Crystal; Theory; Remark; Predicted Tauc optical gap [eV]
amorphous Hf45Ta26Si21Nb8 oxide; ML-r²SCAN with HSE06's shift; "a learned potential made the glass; this method failed a lab check"; 4.7
amorphous Ge25Sb26Se49; ML-r²SCAN with HSE06's shift; "a learned potential made the glass; this method failed a lab check"; 0.9